Machine-learning estimates, not calculations

α-Al2O3 (R-3c), Y on Al's site next to interstitial K by ML-estimated DFT-HSE06 -> binding energy (positive if they attract) (Fermi level at mid-gap) 0.17 eV
hafnium dioxide (No. 29), complex formed by Ti replacing Hf and K replacing Hf by ML-predicted DFT-HSE06 -> binding energy (positive if they attract) (K_Hf(-1) + Ti_Hf(0) → K_Hf–Ti_Hf(-1)) 0.94 eV
elemental silicon, complex formed by the Cr interstitial and the C interstitial by estimated DFT-HSE06 -> binding energy (positive if they attract) (C_i(-1) + Cr_i(+1) → C_i–Cr_i(0)) 2.08 eV
gallium(III) nitride, complex formed by the Co interstitial and Sr replacing Ga by ML-DFT-HSE06 -> binding energy (positive if they attract) (Fermi level at the conduction band's bottom) 0.76 eV